# ML estimates for materials that may not exist (not calculations)

NaCa3Os2O9 (P6_3/mmc, No. 194) | ML-DFT-r2SCAN | lowest plasmon: 0.9 eV
Li3In2GeRh2 (Pm) | ML-DFT-r2SCAN | lowest plasmon: 13.5 eV
Y3Rh7Cu2 (R-3m, No. 166) | ML-DFT-r2SCAN | lowest plasmon: 9.9 eV
YCa5Zn6 (P-62m, No. 189) | ML-DFT-r2SCAN | lowest plasmon: 11.2 eV